CrGaZr2 (I4/mmm) was studied in ML-DFT (r2SCAN), where its daylight transmission at 10 nm thickness equals 19.5 %.
SrZnSiSe4 (Pnma) was studied in ML-DFT (r2SCAN), where its mass per unit volume equals 4.30 g cm⁻³.
R3m GeTe(11-20) deposited on P6_3mc ZnO(0001)A was studied in ML-r²SCAN+rVV10 with HSE06 band edges, where its CBO (GeTe − ZnO) equals 0.64 eV.
Within ML-r²SCAN shifted to the HSE06 gap, FGdPo (P4/nmm) is found to have a long-wavelength birefringence of 0.41.
H19C17SeN3O2 (P21) was studied in ML-r²SCAN+rVV10, where its E_CB2 − E_CB1 equals 0.01 eV.
Within ML-r²SCAN+rVV10, Fr3I9Sb2 (P-3m1) is found to have a bandgap pressure coefficient α_P of -141 meV/GPa.
Within ML-DFT (r2SCAN), Nb3Ga2N3 (I4cm) is found to have an elastic modulus c66 of 130.8 GPa.
Within ML-DFT (r2SCAN), Th2O5 (Pbcn) is found to have a highest LO frequency of the IR-active modes of 777 cm-1.
B2Ru5V8W2Zn (P-1) was studied in ML-DFT (r2SCAN), where its DOS at the Fermi level equals 0.574 per eV per atom.
Within ML-r²SCAN+rVV10 with HSE06 band edges, the P-31c Ti3O(0001)/P6_3/mmc InSe(0001) contact (remark: this method failed a lab check) is found to have a p-type SBH of 0.53 eV.
Al7As8BiGa8P8 (P1) was studied in ML-HSEsol, where its average volume per atom equals 21.6 Å³/atom.
As2PtSb2Sc6V3 (P-6m2) was studied in ML-DFT (r2SCAN), where its ρλ product along the best axis equals 30.0 ×10⁻¹⁶ Ω m².
Within ML-DFT (r2SCAN), PdMnGe (P213) is found to have an imaginary permittivity ε″ at 633 nm of 21.2.
Within ML-r²SCAN+rVV10, a-Si0.62K0.38O1.43 (remark: a learned potential made the glass) is found to have a mean nearest-neighbour bond distance of 2.244 Å.
Zr_Y in yttrium(III) selenide (Fddd) was studied in ML-hybrid DFT (HSE06) (remark: further charges may be stable), where its (+/0) defect level below the bottom of the conduction band equals 0.23 eV.
Within ML-r²SCAN+U, As4Au2Ba4Mn2O17 (P1) is found to have an energy separation to the next valence band of the same spin of 0.415 eV.